Estimates, from a fitted model

# ML-estimated heat conductivity [W/(m K)]; ML-estimated Debye temperature [K]; ML-estimated formation enthalpy [eV per atom]; ML-estimated Young's modulus [GPa]; ML-estimated highest optical phonon frequency [cm-1]
Cs9Er6Cr2Br33 = 0.52, 130, -1.99, 20, 227
ZrCoSb3 = 4.9, 292, -0.49, 140, 252
Li0.85Na0.15GaO2 = 7.5, 516, -2.31, 110, 733
BaMg(GeO3)2 = 2.7, 409, -2.57, 110, 893
Sr3H16S3O20 = 1.1, 348, -1.64, 37, 3111
RbAgI2 = 0.33, 106, -1.01, 16, 121
Ag3BiSe3 = 0.24, 127, -0.20, 25, 195
As7NaSr2 = 1.0, 228, -0.63, 48, 262
Yb2Sm2Lu2Ti6O21 = 2.0, 516, -3.61, 260, 806
VGaTe4 = 1.3, 169, -0.37, 38, 299
Cu0.3Tl1.7Re3Se6 = 1.0, 139, -0.41, 38, 281
TlBiSO (P4/nmm, #129) = 0.9, 160, -0.76, 48, 444
GePb0.3Be0.7S2 = 1.3, 277, -0.62, 57, 575
Ti5SiSb2 (I4/mcm, #140) = 5.8, 350, -0.71, 180, 413
Eu3Si2As4 = 2.3, 245, -1.01, 80, 399
Na2GdYF8 = 3.3, 370, -4.00, 80, 439
Ge0.93Sn0.07 (Fd-3m) = 10, 339, -0.01, 110, 297
Ba2Sr0.02Ca0.98Ga2As4 = 1.0, 250, -0.98, 70, 267
K2NaN = 2.2, 204, 0.14, 18, 374
BaAl2SiS6 = 1.1, 310, -1.50, 58, 604
KMn2AlO6 = 4.5, 483, -2.31, 110, 779
Sc6Ni20As13 (P-6, #174) = 7.0, 351, -0.66, 160, 304
In2WO6 = 10, 449, -2.04, 210, 861
LaYb3Cd6Sb8 = 1.3, 185, -0.59, 59, 172